Na₂SiH₆ [Fm3̄m], (1 1 0)-oriented surface
functional: ML-DFT (r2SCAN)
surface formation energy: 0.23 J/m2

dirubidium rhodizonate (RbC₃O₃) [C2/m]
functional: ML-DFT-PBEsol
static dielectric constant κ: 7.7

VSi [R3̄m]
functional: ML-DFT-PBEsol
room-temperature resistivity: 43.8 μΩ-cm

Sc₂ZrTlP₂Se₂ [R3̄m]
functional: ML-DFT (r2SCAN)
shear modulus: 40.5 GPa

TiZn₃/AlAs (001) stack
functional: ML-DFT (r2SCAN)
interfacial energy γ: 0.69 J/m2

Hf₁₂Al₇Cu₃₆Ag [Imm2]
functional: ML-r2SCAN+rVV10
B_0: 155 GPa

ordered CaTe₀.₇₅S₀.₂₅ [P2₁], Te self-interstitial
functional: ML-DD-RSH-CAM
remark: further charges may be stable
transition level ε(+1/0) measured from the VBM: 0.64 eV

β-AlGaO3/β-Ga2O3 on β-Al0.25In1.75O3(010)
functional: an ML model of a dielectric-dependent hybrid + SOC
remark: this method failed a lab check
conduction band lineup (β-Ga₂O₃ measured from β-AlGaO₃): -0.93 eV

Zr2Ga2Pt4Rh3 [P21/c]
functional: ML-r2SCAN, quasi-harmonic to first order
mean linear thermal expansion coefficient at room temperature from r2SCAN: 8.9 ppm/°C

dysprosium sesquioxide (Dy₂O₃) [P3̄m1], Cl-for-O substitution, defect formation energy minimized over growth conditions
functional: ML-r2SCAN with HSE06 band edges
remark: further charges may be stable
formation energy (E_F = E_g/2): 0.20 eV

Ba2Sn [Pnma], Sb on Sn's site, in the growth that favours it most
functional: ML-r2SCAN with HSE06 band edges
remark: further charges may be stable
formation energy (E_F = E_g/2): -0.15 eV

melt-quenched amorphous Al–Si–O–N (20.5 at.% Al, 18.9 at.% Si, 44.9 at.% O and 15.8 at.% N)
functional: ML-DFT (r2SCAN)
remark: a learned potential made the glass
energy of formation (E_form): -2.46 eV atom⁻¹